Surrogate-model predictions

Crystal  Symmetry  Case  Functional  Result
bixbyite In₂O₃  -  complex of a calcium atom occupying an indium lattice site and a vacancy on the indium sublattice  ML-predicted HSE06 hybrid DFT  binding energy (positive if they attract) (Ca_In(-1) + v_In(+1) → Ca_In–v_In(0)) 1.2 eV
tungstenite (S₂W)  P6₃/mmc  complex of a vacancy on the sulfur sublattice and the nickel interstitial  ML-estimated HSE06 hybrid DFT  binding energy (positive if they attract) (Fermi level at the conduction band's bottom) 1.06 eV
sphalerite (SZn)  -  complex of a tantalum atom occupying a zinc lattice site and the lithium interstitial  estimated HSE06 hybrid DFT  binding energy (positive if they attract) (Ta_Zn(+1) + Li_i(+1) → Ta_Zn–Li_i(+2)) -0.34 eV
2H-MoS₂  P6₃/mmc  complex of a gallium atom occupying a sulfur lattice site and a selenium atom occupying a sulfur lattice site  ML-HSE06 hybrid DFT  binding energy (positive if they attract) (Ga_S(+1) + Se_S(0) → Ga_S–Se_S(+1)) 0.1 eV
alpha-Ge  -  complex of a substitutional bismuth atom and a substitutional nitrogen atom  ML-predicted HSE06 hybrid DFT  binding energy (positive if they attract) (Bi_Ge(+1) + N_Ge(-1) → Bi_Ge–N_Ge(0)) 1.32 eV
polar orthorhombic HfO₂  Pca2₁  complex of an yttrium atom occupying a hafnium lattice site and the sodium interstitial  ML-HSE06 hybrid DFT  binding energy (positive if they attract) (Y_Hf(0) + Na_i(+1) → Y_Hf–Na_i(+1)) 0.11 eV
rhombohedral AlLaO₃  -  complex of a lithium atom occupying an aluminum lattice site and a tungsten atom occupying a lanthanum lattice site  estimated HSE06 hybrid DFT  binding energy (positive if they attract) (Li_Al(-2) + W_La(-1) → Li_Al–W_La(-3)) 0.03 eV
alpha-Al₂O₃  -  complex of a zirconium atom occupying an aluminum lattice site and the copper interstitial  estimated HSE06 hybrid DFT  binding energy (positive if they attract) (Zr_Al(+1) + Cu_i(+3) → Zr_Al–Cu_i(+4)) -1.08 eV
CuAu-type In₀.₅Ga₀.₅As  -  complex of a beryllium atom occupying an indium lattice site and a sodium atom occupying a gallium lattice site, an ordered alloy  estimated HSE06 hybrid DFT  binding energy (positive if they attract) (Be_In(-1) + Na_Ga(0) + h⁺ → Be_In–Na_Ga(0)) 0.57 eV
GaInO₄Zn  P2/m  complex of an arsenic atom occupying an oxygen lattice site and a hafnium atom occupying a zinc lattice site, an ordered alloy  ML-predicted HSE06 hybrid DFT  binding energy (positive if they attract) (As_O(-1) + Hf_Zn(+2) → As_O–Hf_Zn(+1)) 0.94 eV
hexagonal BN  -  complex of a barium atom occupying a boron lattice site and a zinc atom occupying a boron lattice site  estimated HSE06 hybrid DFT  binding energy (positive if they attract) (Ba_B(-1) + Zn_B(-1) → Ba_B–Zn_B(-2)) -0.44 eV
ordered Hf₀.₅Zr₀.₅O₂  Pc  complex of a cadmium atom occupying a zirconium lattice site and a vacancy on the hafnium sublattice, an ordered alloy  ML-HSE06 hybrid DFT  binding energy (positive if they attract) (Cd_Zr(-1) + v_Hf(0) → Cd_Zr–v_Hf(-1)) 0.97 eV
diamond cubic Si  -  complex of a substitutional palladium atom and the iron interstitial  ML-HSE06 hybrid DFT  binding energy (positive if they attract) (Pd_Si(-1) + Fe_i(0) → Pd_Si–Fe_i(-1)) 0.88 eV
zircon-type O₄SiZr  -  complex of a phosphorus atom occupying a silicon lattice site and a titanium atom occupying a silicon lattice site  surrogate HSE06 hybrid DFT  binding energy (positive if they attract) (P_Si(-1) + Ti_Si(-2) → P_Si–Ti_Si(-3)) 0.05 eV
HfO₄Si  I4₁/amd  complex of a magnesium atom occupying a silicon lattice site and a phosphorus atom occupying a silicon lattice site  ML-predicted HSE06 hybrid DFT  binding energy (positive if they attract) (Mg_Si(-1) + P_Si(+1) → Mg_Si–P_Si(0)) 0.51 eV
α-quartz O₂Si  P3₂21  complex of a boron atom occupying a silicon lattice site and a hafnium atom occupying a silicon lattice site  ML-predicted HSE06 hybrid DFT  binding energy (positive if they attract) (B_Si(-1) + Hf_Si(0) → B_Si–Hf_Si(-1)) 0.31 eV